Rough figures, taken from calculations and perturbed at random

m-HfO2, nearest-neighbor pair of strontium replacing a hafnium atom and sulfur replacing an oxygen atom; approximate HSE06 (remark: S_O–Sr_Hf(+4) may not be converged); +4/+2 level, VBM-referenced: 2.25 eV
cubic Y2O3, aluminum at an yttrium site paired with a Ge_Y substitution; approximate HSE06; +1/-1 level, VBM-referenced: 3.85 eV
wurtzite AlN (space group P63mc), Si on Al's site next to a vacancy of N; approximate HSE06 (remark: Si_Al–v_N(-4) may not be converged); -3/-4 level relative to the VBM: 5.84 eV
theta-Al2O3 (space group C2/m), 1NN complex of F substituting for O with one Hf atom in place of a host Al atom; approximate HSE06; thermodynamic charge transition level (0/-1) from the valence band: 4.93 eV
monoclinic ZrO2 (space group P21/c), nearest-neighbor pair of a H atom at an interstitial site and a vacant O site; approximate HSE06 (remark: the atom fills the vacancy); ε(+3/+1) above the valence band maximum: 2.2 eV
Hf0.5Zr0.5O2 in hafnia's polar orthorhombic form, with Hf and Zr in alternate (001) planes, nitrogen at an oxygen site; approximate HSE06; transition level above valence band (+3/+2): 1.6 eV